# Surrogate-model predictions for materials that may not exist (not first-principles results)

With ML-HSE06, we obtain for Ag3AlTe3 [R-3, no. 148] a predicted bandgap energy of 1.10 eV.
Calculations on Ag2Cr3TaS8 [P2/m, no. 10] with ML-HSE06 yield a predicted bandgap energy of 0.77 eV.
With ML-HSE06, we obtain for SrScGaO4 [Ama2] a predicted bandgap energy of 5.19 eV.
Calculations on RaIrF6 [R-3, no. 148] with ML-HSE06 yield a predicted bandgap energy of 2.16 eV.
With ML-HSE06, we obtain for KNa2GdI6 [C2] a predicted bandgap energy of 4.14 eV.
With ML-HSE06, we obtain for Ba2Sr3P3H [P63cm, no. 185] a predicted bandgap energy of 1.80 eV.
With ML-HSE06, we obtain for Ba2YbCd2As2Se2 [R-3m, no. 166] a predicted bandgap energy of 0.99 eV.
Calculations on Ba4Sr8PRh2F9 [R-3m] with ML-HSE06 yield a predicted bandgap energy of 0.17 eV.
With ML-HSE06+D3, we obtain for InNi2Te3 [C2/m, no. 12] a predicted bandgap energy of 0.00 eV.
Calculations on Fe3H4RuC10S12 [P-1] with ML-HSE06 yield a predicted bandgap energy of 1.89 eV.
Calculations on SnIn2Te4 [I-4, no. 82] with ML-DD-r2SCANH with spin-orbit coupling yield a predicted bandgap energy of 1.01 eV.
With ML-HSE06, we obtain for Li16CuTi5Nb2Ge8O39(O2) [P1, no. 1] a predicted bandgap energy of 2.56 eV.
With ML-HSE06, we obtain for Sn4BiZrTe2 [P2/m] a predicted bandgap energy of 0.00 eV.
With ML-DD-r2SCANH with spin-orbit coupling, we obtain for Ca3MgP2O10 [P21/m] a predicted bandgap energy of 7.95 eV.
With ML-HSE06, we obtain for Mg4NiO4(OH)2 [P-3, no. 147] a predicted bandgap energy of 5.04 eV.
Calculations on LaAc2BiO4Te2 [Cm, no. 8] with ML-HSE06 yield a predicted bandgap energy of 1.94 eV.